Surrogate-model predictions

4H-carborundum, nearest-neighbor V_{Si}–Cr_{i} pair / surrogate DFT-HSE06 / binding energy (positive if they attract) (v_Si(-2) + Cr_i(0) → v_Si–Cr_i(-2)) 4.86 eV
MgO in Fm-3m, Ga on Mg's site next to interstitial Li / ML-predicted DFT-HSE06 / binding energy (positive if they attract) (Ga_Mg(+1) + Li_i(+1) → Ga_Mg–Li_i(+2)) -0.35 eV
zinc-blende SiGe, nearest-neighbor In_{Si}–O_{i} pair, alloy in an ordered configuration / surrogate DFT-HSE06 / binding energy (positive if they attract) (In_Si(-1) + O_i(0) → In_Si–O_i(-1)) -0.06 eV
monoclinic ZrO2 in P21/c, La on Zr's site next to Se on O's site / estimated DFT-HSE06 / binding energy (positive if they attract) (La_Zr(+1) + Se_O(+4) → La_Zr–Se_O(+5)) 1.3 eV
zinc-blende aluminium arsenide in #216, nearest-neighbor Be_{Al}–Ta_{Al} pair / estimated DFT-HSE06 / binding energy (positive if they attract) (Fermi level at mid-gap) 0.58 eV
zinc-blende GaAs in F-43m, Li on Ga's site next to interstitial Ni / ML-predicted DFT-HSE06 / binding energy (positive if they attract) (Li_Ga(-2) + Ni_i(0) → Li_Ga–Ni_i(-2)) 0.44 eV
wurtzite aluminium nitride, nearest-neighbor Ca_{Al}–N_{i} pair / surrogate DFT-HSE06 / binding energy (positive if they attract) (between neutral defects) 2.25 eV
monoclinic HfO2 in P21/c, C on O's site next to interstitial vanadium (V, which isn't a vacancy) / estimated DFT-HSE06 / binding energy (positive if they attract) (Fermi level at the conduction band's bottom) 0.11 eV
bixbyite indium sesquioxide, nearest-neighbor Ge_{In}–Lu_{In} pair / ML-predicted DFT-HSE06 / binding energy (positive if they attract) (Ge_In(+1) + Lu_In(0) → Ge_In–Lu_In(+1)) 0.05 eV
c-elemental silicon, nearest-neighbor Ag_{Si}–Ge_{Si} pair / ML-predicted DFT-HSE06 / binding energy (positive if they attract) (between neutral defects) 0.11 eV
monoclinic InGaZnO4 (indium gallium zinc oxide) in #10, nearest-neighbor Ag_{In}–Li_{In} pair, alloy in an ordered configuration / ML-estimated DFT-HSE06 / binding energy (positive if they attract) (Fermi level at mid-gap) -0.29 eV
zinc-blende indium(III) phosphide, tantalum atom occupying an indium lattice site complexed with a vanadium interstitial defect / ML-predicted DFT-HSE06 / binding energy (positive if they attract) (Ta_In(+2) + vanadium_i(+1) → Ta_In–vanadium_i(+3)) -0.31 eV
wurtzite GaN in P63mc, Ag on Ga's site next to Zn on Ga's site / estimated DFT-HSE06 / binding energy (positive if they attract) (Ag_Ga(0) + Zn_Ga(0) → Ag_Ga–Zn_Ga(0)) 0.54 eV
wurtzite ZnO in P63mc, vacancy of Zn next to interstitial K / surrogate DFT-HSE06 / binding energy (positive if they attract) (between neutral defects) 3.63 eV
theta-aluminium oxide, nearest-neighbor P_{O}–V_{O} pair / ML-predicted DFT-HSE06 / binding energy (positive if they attract) (between neutral defects) 1.12 eV
rutile titania, nearest-neighbor Nb_{Ti}–C_{i} pair / ML-estimated DFT-HSE06 / binding energy (positive if they attract) (Nb_Ti(+1) + C_i(-1) → Nb_Ti–C_i(0)) 0.24 eV
monoclinic HfZrO4 (hafnium zirconate) in #7, nearest-neighbor Si_{Hf}–N_{i} pair, alloy in an ordered configuration / ML-DFT-HSE06 / binding energy (positive if they attract) (Si_Hf(0) + N_i(+3) → Si_Hf–N_i(+3)) 2.36 eV
α-quartz silicon dioxide, nearest-neighbor C_{Si}–Sc_{Si} pair / ML-estimated DFT-HSE06 / binding energy (positive if they attract) (Fermi level at mid-gap) 0.73 eV
tetragonal SrTiO3 in I4/mcm, Al on Ti's site next to B on Ti's site / ML-estimated DFT-HSE06 / binding energy (positive if they attract) (between neutral defects) 0.72 eV
β-Si3N4 in P63/m, S on N's site next to interstitial Na / estimated DFT-HSE06 / binding energy (positive if they attract) (between neutral defects) 2.24 eV
h-boron nitride, nearest-neighbor Ti_{B}–Zr_{B} pair / ML-predicted DFT-HSE06 / binding energy (positive if they attract) (Ti_B(0) + Zr_B(+1) → Ti_B–Zr_B(+1)) 0.77 eV
zinc-blende CdTe in F-43m, Ag on Cd's site next to Mn on Cd's site / ML-estimated DFT-HSE06 / binding energy (positive if they attract) (Fermi level at the valence band's top) 0.14 eV
tetragonal rutile stannic oxide, nearest-neighbor Nb_{Sn}–Te_{O} pair / estimated DFT-HSE06 / binding energy (positive if they attract) (Nb_Sn(+1) + Te_O(+2) → Nb_Sn–Te_O(+3)) -0.22 eV
alpha-quartz germanium oxide, nearest-neighbor C_{O}–V_{Ge} pair / ML-estimated DFT-HSE06 / binding energy (positive if they attract) (C_O(+3) + v_Ge(0) → C_O–v_Ge(+3)) 8.78 eV